{"compound": "tetragonal Mo₅Nb₃Ta₂ (110)", "space_group": "P4/mmm", "method": "ML-r²SCAN", "WF [eV]": 4.57}
{"compound": "Au2SnF8", "space_group": "P-1", "method": "ML-HSE", "estimated band gap [eV]": 3.25}
{"compound": "rhombohedral RbHoS₂ (101̄4) with a trigonal BeF₂ (101̄0) overlayer", "method": "ML-r2SCAN+rVV10 with HSE06 band edges", "remark": "4f levels left out", "ΔE_v (BeF₂ relative to RbHoS₂) [eV]": -5.57}
{"compound": "tetragonal HfNi₂O₄", "space_group": "I4₁/amd", "system": "nickel antisite on the hafnium site (Ni_Hf)", "method": "ML-DD-RSH-CAM", "remark": "further charges may be stable", "(-1/0) thermodynamic transition level above the valence band edge [eV]": 1.58}
{"compound": "rhombohedral MnGeF₆", "space_group": "R3̄", "method": "ML-r²SCAN", "shear modulus μ [GPa]": 24.5}
{"compound": "LaIr5 on AlGaAs2(110)", "method": "ML-r2SCAN with HSE06 band edges", "remark": "this method failed a lab check", "E_c − E_F at the interface [eV]": 0.83}
{"compound": "Nb (110) coating on Sn-terminated CaSnO₃ (010)", "method": "ML-r2SCAN+rVV10 with HSE06 band edges", "E_c − E_F at the interface [eV]": 0.61}
{"compound": "orthorhombic NbSi", "space_group": "Immm", "method": "ML-r²SCAN", "shear modulus μ [GPa]": 102}
{"compound": "tetragonal WAgNbBa₃N₆", "space_group": "I4̄2d", "method": "ML-r²SCAN", "remark": "without LO-TO splitting", "highest optical phonon frequency at Γ [cm⁻¹]": 925}
{"compound": "amorphous yttrium scandium aluminum oxide (Y₀.₄₂Sc₀.₂₉Al₀.₂₉O₁.₅)", "method": "ML-r²SCAN", "remark": "a learned potential made the glass", "formation energy [eV atom⁻¹]": -3.47}
{"compound": "amorphous Ge-Se-Te (31 at.% Se and 10 at.% Te, balance Ge)", "method": "ML-r2SCAN with HSE06's shift", "remark": "a learned potential made the glass; this method failed a lab check", "estimated Tauc band gap [eV]": 0.49}
{"compound": "Sr8Ga6Ag5Sn9Ir6", "space_group": "Cm", "system": "(001) surface", "method": "ML-r²SCAN", "WF [eV]": 3.31}
{"compound": "Ti3VCo2O", "space_group": "Fd-3m", "system": "(111) surface", "method": "ML-r²SCAN", "WF [eV]": 3.63}
{"compound": "CsPaCl14", "space_group": "P1", "method": "ML-HSE", "estimated band gap [eV]": 3.22}
{"compound": "P42/mnm RuO2(110) on F-43m InAs(100)", "method": "ML-r2SCAN+rVV10 with HSE06 band edges", "remark": "this method failed a lab check", "E_c − E_F at the interface [eV]": -0.03}
{"compound": "orthorhombic NiCaO₂", "space_group": "Pna2₁", "system": "oxygen vacancy (V_O)", "method": "ML-HSE", "remark": "further charges may be stable", "(0/+1) thermodynamic transition level above the valence band edge [eV]": 1.54}